{"formula": "Zr9VGa3Pt4Rh", "sg": "Pmmn", "xc": "ML-DFT (r2SCAN)", "reflectance at 650 nm [%]": 55.1}
{"formula": "PtSn₄Cu₆CoSc₃Y₃", "sg": "P6̄, hexagonal", "xc": "ML-DFT (r2SCAN)", "reflectance at 650 nm [%]": 51.7}
{"formula": "Sn₄Zn₃Mg₂", "sg": "C2/m, monoclinic", "xc": "ML-DFT (r2SCAN)", "reflectance at 650 nm [%]": 78.4}
{"formula": "InV₂B", "sg": "P6₃/mmc, hexagonal", "xc": "ML-DFT (r2SCAN)", "reflectance at 650 nm [%]": 50.0}
{"formula": "Rh₄RuNi₅Ga₉La₁₂", "sg": "R3̄m, rhombohedral", "xc": "ML-DFT (r2SCAN)", "reflectance at 650 nm [%]": 54.8}
{"formula": "SbMo₅Te₄", "sg": "P4/m, tetragonal", "xc": "ML-DFT (r2SCAN)", "reflectance at 650 nm [%]": 45.9}
{"formula": "Ni₂Sn₂Sr", "sg": "I4/mmm, tetragonal", "xc": "ML-DFT (r2SCAN)", "reflectance at 650 nm [%]": 46.4}
{"formula": "Zn₃Nb₅", "sg": "Cmmm, orthorhombic", "xc": "ML-DFT (r2SCAN)", "reflectance at 650 nm [%]": 58.8}